Calculated results with some random noise added

Formula; Symmetry; System; Method; Remark; Result
Hf0.5Zr0.5O2 in hafnia's polar orthorhombic form, with Hf and Zr in alternate (001) planes; -; Ga on Hf's site next to Ti on Hf's site; approximate HSE06; the host may rearrange around Ga_Hf–Ti_Hf(+1); E(+1/0) − E_VBM 0.88 eV
4H-SiC; -; B_C substitutional defect next to the B-on-Si substitution; approximate HSE06; -; -1/-2 level relative to the VBM 2.05 eV
orthorhombic Si2N2O; -; P_Si-P_Si complex; approximate HSE06; "some electrons of P_Si–P_Si(-4) may be the host's own; P_Si–P_Si(-4) may not be converged"; thermodynamic -2/-4 level above the valence band 6.03 eV
diamond cubic Si; Fd-3m; Ga on Si's site next to interstitial Cr; approximate HSE06; -; charge-conserving binding energy for Ga_Si(-1) + Cr_i(+1) + h⁺ → Ga_Si–Cr_i(+1) 0.73 eV